Estimated by a model fitted to DFT

Q: What does ML-HSE06 give for the bromine–carbon complex (Br_N–C_i) in hexagonal BN (remark: shallow levels aren't counted)?
A: The charge-state transition level (0/-) referenced to the VBM is 4.07 eV.